Task: estimate the ML-r²SCAN result for melt-quenched amorphous Co-Fe-B-Hf (16 at.% Fe, 13 at.% B and 10 at.% Hf, balance Co) (remark: a learned potential made the glass).
Answer: ρ 9.43 g/cc

Q: What does ML-r²SCAN+rVV10 give for glassy Sn-Sc-O (cation ratio Sn:Sc = 67:33) (remark: a learned potential made the glass)?
A: The ρ is 5.80 g/cc.